{"formula": "LuY15O24", "sg": "C2, monoclinic", "xc": "ML-r2SCAN meta-GGA", "orientation-averaged linear expansion coefficient α(300 K) [ppm/°C]": 6.6}
{"formula": "Ba2LuO5", "sg": "R3, rhombohedral", "xc": "ML-r2SCAN, quasi-harmonic to first order", "αV/3 at 300 K (r2SCAN) [ppm/°C]": 13.2}
{"formula": "Ag2MgSiSe4", "sg": "Pmn21, orthorhombic", "xc": "ML-r2SCAN, quasi-harmonic to first order", "αV/3 at 300 K (r2SCAN) [ppm/°C]": 7.6}
{"formula": "KLi3Pa4O12", "sg": "R3m, rhombohedral", "xc": "ML-r2SCAN meta-GGA", "orientation-averaged linear expansion coefficient α(300 K) [ppm/°C]": 10.8}
{"formula": "Ca5Si3", "sg": "I4/mcm, tetragonal", "xc": "ML-r2SCAN meta-GGA", "orientation-averaged linear expansion coefficient α(300 K) [ppm/°C]": 14.2}
{"formula": "Ca2PdCu", "sg": "P21/m, monoclinic", "xc": "ML-r2SCAN, quasi-harmonic to first order", "αV/3 at 300 K (r2SCAN) [ppm/°C]": 16.1}
{"formula": "Mg3GeC", "sg": "Pm-3m, cubic", "xc": "ML-r2SCAN meta-GGA", "orientation-averaged linear expansion coefficient α(300 K) [ppm/°C]": 13.0}
{"formula": "Ti3MoGa", "sg": "Cmcm, orthorhombic", "xc": "ML-r2SCAN, quasi-harmonic to first order", "αV/3 at 300 K (r2SCAN) [ppm/°C]": 8.3}